Compound & Theory & Work of adhesion W$_{adh}$ for rigid separation [J/m2] \\
\hline
monolayer WSSe (S side down) on Os(10-10) & ML-r2SCAN+rVV10 & 1.57 \\
1L TiS$_3$/AuIn$_2$(111) interface & ML-r2SCAN+rVV10 & 0.55 \\
1L GaTe/RhTe$_2$ interface & ML-r2SCAN+rVV10 & 0.28 \\
1L PdS$_2$/Fe(110) interface & ML-r2SCAN+rVV10 & 3.27 \\